Surrogate-model predictions

According to ML-predicted HSE06, a complex of a F_O substitution and molybdenum in place of one aluminum atom in α-Al2O3 (R-3c) has a stabilization energy of the pair in F_O(-1) + Mo_Al(-2) + e⁻ → F_O–Mo_Al(-4) of 2.32 eV.
At the ML-estimated HSE06 level, As on O's site next to Mg on Hf's site in monoclinic HfO2 shows a binding energy (Fermi level at the conduction band's bottom) of -0.19 eV.
According to ML-predicted HSE06, Se in place of one Si atom next to a Co atom at an interstitial site in beta-SiC has a binding energy (Fermi level at the conduction band's bottom) of 0.39 eV.